Co–Mo–Si glass (76 at.% Co, 4 at.% Mo and 20 at.% Si) / ML-DFT (r2SCAN) (remark: a learned potential made the glass) / energy of formation from the elements -0.05 eV per atom
SrCuScSe<sub>2</sub>S in Cmcm / ML-GW (G₀W₀@r2SCAN) / estimated band-gap energy 1.69 eV
DyMgPdAg in F-43m / ML-DFT (r2SCAN) / resistivity ρ at 300 K 16.5 μΩ·cm
BaBeTe<sub>2</sub> in P3m1, evaluated at temperature T = 300 K / ML-r2SCAN+rVV10 / κ<sub>lat</sub> without phonon-isotope scattering 2.89 W m-1 K-1